Rough figures, taken from calculations and perturbed at random.

Density functional theory with approximate HSE puts the 3D migration barrier for Zn migration by the interstitial mechanism in CdTe (F-43m, zinc-blende, charge +2) at 0.75 eV.
Question: For Sb on Si's site next to Sn on Si's site in diamond cubic Si (Fd-3m), what is the E_rel (lowest found at r = 4.52 Å, q = +1, zero at the nearest pair) in approximate r²SCAN? Answer: about 0.1 eV.
Method: approximate HSE; property: impurity segregation energy (interface minus bulk GaSb); structure: the InAs/GaSb(001) heterojunction with an interfacial Cd_Ga defect (1.33×10¹⁴ atoms/cm²); value: -0.10 eV.
The approximate HSE data give the 2D migration barrier in the (0 0 1) plane for H interstitial migration in wurtzite AlN (P63mc, hexagonal, q = +1) as 1.01 eV.
System: the N-C pair (N_S–C_S) in molybdenite (MoS2) (P63/mmc, hexagonal); functional: approximate HSE; binding energy Eb for neutral pair from neutral constituents (energy cost of separating the pair): 1.04 eV.
The approximate r²SCAN result for the upper bound on the 3D migration barrier of C interstitial migration in rhombohedral YOF (R-3m, rhombohedral, q = -2) (remark: At the highest saddle the closed shell isn't the lowest electronic state) is 2.96 eV.
The approximate HSE functional places the binding energy Eb for neutral pair from neutral constituents (energy cost of separating the pair) for Cl on O's site next to a vacancy of Zr in monoclinic ZrO2 (P21/c) (remark: Cl_O–v_Zr(0) can rearrange into a lower defect; the host may rearrange around Cl_O–v_Zr(0); Cl_O–v_Zr can rearrange into a lower defect; the host may rearrange around v_Zr(0); v_Zr can rearrange into a lower defect) at 5.72 eV.
Approximate r2SCAN+rVV10 with HSE06 band edges puts the ΔEv (MgPSe3 relative to Bi2Te2Se) for Bi2Te2Se/MgPSe3 bilayer (remark: this method failed a lab check: barrier for holes) at about -1.4 eV.
Our approximate r²SCAN estimate of the E_rel (lowest found at r = 3.53 Å, q = 0, zero at the nearest pair) for As on Si's site next to N on O's site in alpha-quartz SiO2 (P3221) is 1.5 eV.
Property: energy with respect to the main interfacial site when replacing Si in the first atomic layer of silicon; system: a substitutional Tl impurity (Ge or Si site) at the Ge-on-Si(110) interface (1.59×10¹⁴ atoms/cm²); approximate r²SCAN value: 0.15 eV.
Note on ZnSe(110)/Ca3PN(110): ΔEc (ZnSe relative to Ca3PN) with approximate r2SCAN+rVV10 with HSE06 band edges is about -1.2 eV.
System: phosphorene on Mo0.75W0.25S2 (remark: this method failed a lab check: barrier for holes); functional: approximate r2SCAN+rVV10 with HSE06 band edges; ΔEv (Mo0.75W0.25S2 relative to phosphorene): -0.90 eV.
For P4/nmm BiOI(001) on Fd-3m MgIn2S4(100), the ΔEv (BiOI relative to MgIn2S4) at the approximate r2SCAN+rVV10 with HSE06 band edges level of theory is about 0.76 eV.
Approximate HSE | the O-In pair (O_i–In_Ga) in monoclinic Ga2O3 | metastable acceptor level (-1/0) below Ec | 1.1 eV
The approximate r2SCAN+rVV10 with HSE06 band edges number for the ΔEv (Ag2BaSnSe4 relative to Ag2BaGeS4) of Ag2BaSnSe4(010)/Ag2BaGeS4(100) is about 0.7 eV.
Q: What is the approximate HSE max. ETS over solute jumps for vacancy-assisted diffusion of substitutional F on N sites in orthorhombic Si2N2O (Cmc21, orthorhombic, q = +3) (remark: r2SCAN's barrier changed by -0.31 eV from the smaller supercell to the larger, so it may not be converged in the cell's size; The guest and the vacancy have formal charges of one sign, so they may repel, and be kept together only by the definition; At the highest saddle the closed shell isn't the lowest electronic state)? A: about 4.00 eV.
